Estimates for ideal, clean interfaces

estimated r2SCAN+rVV10 gives K(110) deposited on Ti-terminated 312 MAX-structured Ti₃AlC₂(0001) (remark: this method has passed no lab check, and failed one on pairs that react) a W_sep of 0.85 J/m^2. estimated r2SCAN+rVV10 gives Sc(0001) deposited on ilmenite-structured ZnTiO₃(10−14) (remark: this method failed a lab check: a work of adhesion's change between two substrates) a W_sep of 3.19 J/m^2. estimated r2SCAN+rVV10 gives the RuAl(100)/Sb₂Te₃(0001) interface (remark: this method failed a lab check: work of separation) a W_sep of 3 J/m^2. estimated r2SCAN+rVV10 gives P6/mmm LaGa2(10-12) on Fm-3m Ir2P(100) a W_sep of 3.89 J/m^2. estimated r2SCAN+rVV10 predicts that the tetragonal MoO₂(100)/hexagonal BN(0001) interface (remark: this method failed a lab check: work of separation) has a W_sep of 0.43 J/m^2. estimated r2SCAN+rVV10 predicts that the Co₂AlSi₂(01-11)/TiSi₂(010) (Cmcm) interface has a W_sep of 2.95 J/m^2. estimated r2SCAN+rVV10 predicts that the Au(111)/VTc(100) interface has a W_sep of 3.82 J/m^2. estimated r2SCAN+rVV10 gives the ZrSiS(001)/ZrSi(001) interface a W_sep of 1.34 J/m^2.